Neural-network predictions

Calculations on BaSO$_{4}$ (barium sulphate) (No. 63) with ML-r2SCAN yield a clamped-ion permittivity ε$_{∞}$ computed with the r2SCAN functional of 2.6.
With an ML model of a dielectric-dependent hybrid + spin-orbit coupling, we obtain for LaSc$_{0.5}$Lu$_{0.5}$O$_{3}$/KTaO$_{3}$ on SrTiO$_{3}$(001) (remark: this method failed a lab check) a conduction band step from the first layer to the second layer of -3.1 eV.
With ML-PBEsol + spin-orbit coupling, we obtain for Pt3 Ta1 (No. 221) a bulk resistivity at room temperature of 39 μΩ-cm.
Calculations on Ga1 Ni1 Pd1 Rh1 (No. 216) with ML-r2SCAN yield a plasma energy of 4.1 eV.
Calculations on Na2La2Zn2Cu2Sn2Se11 (I-4) with ML-r2SCAN+rVV10 yield an electron effective mass m* of 0.3 m_0.
With ML-r2SCAN+rVV10 with HSE06 band edges, we obtain for the bcc Nb(100)/cubic ZnAl$_{2}$O$_{4}$(110) contact, fit 4 (remark: this method failed a lab check) a φ$_{Bn}$ of 2.1 eV.
Calculations on a neutral Zn vacancy in BaPtZn (P-6m2) (Zn-rich) with ML-r2SCAN yield an E$_{f}$ of 1.1 eV.
Calculations on N1 Ta5 Ti3 (10$\bar{1}$2) (No. 193) with ML-r2SCAN yield a vacuum work function of 3.8 eV.
Calculations on HfMg2TiSe2O4 (P21212) with ML-GW (G0W0 from HSE06) yield an estimated energy gap of 2.5 eV.
With ML-r2SCAN, we obtain for Al2 As6 Ba4 La3 (001) (No. 15) a vacuum work function of 2.3 eV.
With ML-r2SCAN+rVV10, we obtain for Li2 S2 Se1 (No. 36) a formation enthalpy of -0.9 eV atom⁻¹.
Calculations on Bi1 Cr1 Cs4 Cu3 F17 (No. 1) with ML-r2SCAN+U yield a formation enthalpy of -2.6 eV atom⁻¹.
With ML-HSE06, we obtain for Ga1 In1 La2 O6 (No. 139) a formation enthalpy of -2.6 eV atom⁻¹.
Calculations on Mg1 Nd4 Ru1 (No. 216) with ML-r2SCAN yield a plasma energy of 1.3 eV.
With ML-r2SCAN+U, we obtain for Ag1 I1 O6 Pb2 (No. 205) an electron effective mass m* of 1.1 m_0.
Calculations on Bi$_{3}$Mn on an a-HfO$_{2}$ substrate with ML-r2SCAN (remark: a learned potential made the glass; this method failed a lab check) yield an effective work function (EWF) of 4.4 eV.
Calculations on the (11-20) surface of ScAgZn11 (R3m) with ML-r2SCAN yield a vacuum work function of 4.3 eV.
Calculations on glassy tantalum silicon scandium oxide (Si/(Ta+Si+Sc) = 0.44, Sc/(Ta+Si+Sc) = 0.11) with ML-r2SCAN (remark: a learned potential made the glass) yield an energy of formation (E$_{form}$) of -3.0 eV atom⁻¹.
With ML-r2SCAN, we obtain for Pt$_{5}$Ga$_{3}$/ZnO(0001) an interfacial energy σ of 1.0 J m-2.
Calculations on Ba2 Ge1 Sc2 Se3 (No. 51) with ML-r2SCAN+rVV10 yield an estimated energy gap of 0.0 eV.
With an ML model of the study of a defect (r2SCAN, against HSE06's band edges), we obtain for Pt on the O site in cubic perovskite strontium metasilicate (remark: further charges may be stable) an E$_{f}$(defect) at E$_{F}$ = (E$_{V}$ + E$_{C}$)/2 for the most favorable chemical potentials of 6.0 eV.
Calculations on Ca(111) on top of LaOCl(001) with ML-r2SCAN+rVV10 (remark: this method failed a lab check) yield a work of interfacial separation per unit area of 0.4 J m-2.
Calculations on B1 Pt3 Zn1 (No. 189) with ML-r2SCAN yield a B$_{0}$ of 213 GPa.
With ML-HSE06, we obtain for C1 Cl1 N3 Sc2 (No. 65) an electronic part of the relative permittivity (ε$_{el}$) of 4.8.